Compound & Space group & Case & Method & Remark & VBM depth below vacuum [eV] \\
\hline
Rb3Nb2S9 & P63/mmc & (0001) surface, from the bulk band edges & ML-HSE & - & 4.64 \\
InGa3S6 & I212121 & (011) surface, from the bulk band edges & ML-HSE & - & 7.02 \\
orthorhombic GeOCl₂ & #52 & (010) surface, from the bulk band edges & ML-r2SCAN+rVV10 & - & 8.38 \\
orthorhombic RuInO₄ & #65 & (010) surface, from the bulk band edges & ML-HSE & - & 7.53 \\
orthorhombic GdSr₂Br₇ & #22 & (031) surface, from the bulk band edges & ML-HSE & - & 7.91 \\
Y2CrO6 & C2/c & (110) surface, from the bulk band edges & ML-r²SCAN & - & 7.44 \\
monoclinic BaMg₅O₆ & #12 & (111) surface, from the bulk band edges & ML-HSE & - & 4.86 \\
trigonal Te₂SeO₉ & #165 & (0001) surface, from the bulk band edges & ML-HSE & - & 9.78 \\
rhombohedral AlScF₆ & #148 & (01-12) surface, from the bulk band edges & ML-r²SCAN & - & 11.28 \\
orthorhombic SbInTe & #62 & (101) surface, from the bulk band edges & ML-r2SCAN+rVV10 & - & 4.99 \\
orthorhombic InBiTe & #62 & (100) surface, from the bulk band edges & ML-HSE & - & 5.43 \\
monoclinic Ce₂NaK₃O₆ & #12 & (31-1) surface, from the bulk band edges & ML-r²SCAN & - & 4.28 \\
LaGeSbO6 & P-31c & (0001) surface, from the bulk band edges & ML-r²SCAN & - & 4.84 \\
monoclinic Pd₃Se₄O₁₀Cl₂ & #12 & (010) surface, from the bulk band edges & ML-HSE & - & 7.19 \\
BaCa(S2)2 & C2 & (10-1) surface, from the bulk band edges & ML-r²SCAN & - & 4.68 \\
LaPuZn2As2O2 & P21/c & (10-2) surface, from the bulk band edges & ML-HSE & - & 3.91 \\
tetragonal ordered CsSn₀.₅Ge₀.₅ & #120 & (001) surface, from the bulk band edges & ML-HSE & - & 2.35 \\
monoclinic PbZnO₃ & #15 & (20-1) surface, from the bulk band edges & ML-r²SCAN & - & 7.10 \\
orthorhombic HgHoCsTe₃ & #63 & (021) surface, from the bulk band edges & ML-r2SCAN+rVV10 & 4f levels left out & 4.51 \\
orthorhombic Pb₂TlSbO₄ & #31 & (120) surface, from the bulk band edges & ML-r2SCAN+rVV10 & - & 5.00 \\
trigonal AlGeTe & #164 & (10-10) surface, from the bulk band edges & ML-HSE & - & 4.79 \\
monoclinic MoAs₆Rh₂O₁₅ & #15 & (100) surface, from the bulk band edges & ML-r²SCAN & - & 5.21 \\
tetragonal CH₃LaO₇S & #78 & (110) surface, from the bulk band edges & ML-r²SCAN & - & 7.56 \\
monoclinic CuY₂B₄O₁₀ & #14 & (100) surface, from the bulk band edges & ML-r²SCAN & - & 6.38 \\